Estimates, from a fitted model

Columns: ML-estimated Poisson's ratio; ML-estimated Debye temperature Θ_D [K]; ML-estimated volume modulus [gigapascals]; ML-estimated atomic volume [Å³]
EuBr2 | 0.31, 162, 28.8, 32
Pm-3m Al0.95Ga0.05Co | 0.23, 623, 170, 11.8
SiAg2TeO6 | 0.34, 322, 93, 12.6
Lu2Os3 | 0.32, 260, 203, 17.9
Ni2Ti | 0.30, 440, 184, 12.4
SrY2Al2O7 | 0.24, 655, 176, 11.3
Fe6Sn5 | 0.27, 307, 87, 16.9
H4HoRb | 0.23, 257, 25.5, 16.3
Ba6MoO8 | 0.29, 288, 78, 19.2
Sm2BaAl2O7 | 0.24, 528, 157, 12.2
W0.9Co0.1C1.007 | 0.24, 577, 383, 10.3
Zr3Si0.59Ge0.41C2 | 0.21, 567, 165, 14.9
Fe3Ti2 | 0.29, 463, 178, 13.0
strontium phosphide | 0.27, 264, 41.6, 31
H5C6BrAs2 | 0.31, 194, 9.4, 14.3
Na0.3Ag0.7F | 0.38, 224, 56, 14.4
Cl6Mo | 0.25, 170, 11.3, 26
Ti2V8C9Se | 0.22, 749, 229, 10.3
BiCo | 0.28, 244, 107, 18.6
B7Mn | 0.14, 1188, 225, 7.2
F9MoN | 0.29, 196, 11.5, 14.2
CuHoPb | 0.24, 264, 75, 22
F2 | 0.27, 157, 4.01, 15.2
AuGa5 | 0.31, 241, 73, 18.4
GeZr2 | 0.22, 400, 125, 19.8
CsO6S2Y | 0.29, 270, 32.4, 17.2
TiZrCBr | 0.24, 423, 114, 16.0
BaEu2Ga2Se7 | 0.27, 194, 40.7, 27
Ti2AlC0.8N0.2 | 0.19, 702, 147, 13.7
Cr11Pd | 0.26, 510, 179, 12.4